Estimates for ideal, clean interfaces

1. Pnnm CrB4(100) on Pm-3m TiRu(110): ML-predicted r2SCAN+rVV10 work of separation per unit area 5.49 J m⁻²
2. V₂C(010)/SrCaSi(100) stack: ML-predicted r2SCAN+rVV10 (remark: this method failed a lab check: work of separation) work of separation per unit area 1.83 J m⁻²
3. ZrS(001)/CaWO₄(001) stack: ML-predicted r2SCAN+rVV10 (remark: this method failed a lab check: work of separation) work of separation per unit area 1.22 J m⁻²
4. Cmcm TaB(001) on P63/mmc Tc(10-11): ML-predicted r2SCAN+rVV10 work of separation per unit area 5.57 J m⁻²